# Surrogate-model predictions (not first-principles results)

| formula | theory | remark | formation energy [eV per atom] |
|---|---|---|---|
| non-crystalline Ta62N38 | ML-DFT (r2SCAN) | a learned potential made the glass | -0.6 |
| non-crystalline SiO2–Al2O3–WO3 (46.1 mol% SiO2, 21.2 mol% Al2O3, 32.7 mol% WO3) | ML-r2SCAN+rVV10 | a learned potential made the glass | -2.7 |
| non-crystalline Bi2O3-SnO2 (molar ratio 73.9:26.1) | ML-r2SCAN+rVV10 | a learned potential made the glass | -1.4 |
| amorphous Si59C30H11 at 2.586 g/cm³ | ML-r2SCAN+rVV10 | a learned potential made the glass | 0.2 |
| non-crystalline SnO2–In2O3–GeO2–HfO2 (52.1 mol% SnO2, 21.2 mol% In2O3, 13.3 mol% GeO2, 13.3 mol% HfO2) | ML-r2SCAN+rVV10 | a learned potential made the glass | -2.0 |
| amorphous Si76C15H4O5 at 2.189 g/cm³ | ML-r2SCAN+rVV10 | a learned potential made the glass | 0.1 |
| non-crystalline H37N37Co17C9 (ρ = 2.569 g/cm³) | ML-r2SCAN+rVV10 | a learned potential made the glass | 0.0 |
| non-crystalline Hf0.67Zr0.24La0.09O1.28N0.45 | ML-r2SCAN+rVV10 | a learned potential made the glass | -3.2 |